In0.5Ga0.5As/In0.4375Al0.5625As on In0.5Al0.5As(001) by ML-HSE06 with spin–orbit coupling (remark: this method failed a lab check) → conduction band offset (In$_{0.4375}$Al$_{0.5625}$As relative to In$_{0.5}$Ga$_{0.5}$As) 0.6 eV
Zn$_{0.5}$Mg$_{0.5}$S$_{0.5}$Se$_{0.5}$/Al$_{0.5625}$Ga$_{0.4375}$As heterojunction grown on AlP$_{0.8125}$Sb$_{0.1875}$(001) by ML-HSE06 with spin–orbit coupling (remark: this method failed a lab check) → conduction band offset (Al$_{0.5625}$Ga$_{0.4375}$As relative to Zn$_{0.5}$Mg$_{0.5}$S$_{0.5}$Se$_{0.5}$) 0.1 eV
Al0.375Ga0.625N/In0.375Ga0.625N on GaN(0001) by ML-HSE06 with spin–orbit coupling (remark: this method failed a lab check) → conduction band offset (In$_{0.375}$Ga$_{0.625}$N relative to Al$_{0.375}$Ga$_{0.625}$N) -1.4 eV
Al$_{0.125}$Ga$_{0.875}$As/Si$_{0.9375}$Ge$_{0.0625}$ heterojunction grown on Si$_{0.5}$Ge$_{0.5}$(001) by ML-HSE06 with spin–orbit coupling (remark: this method failed a lab check) → conduction band offset (Si$_{0.9375}$Ge$_{0.0625}$ relative to Al$_{0.125}$Ga$_{0.875}$As) -0.6 eV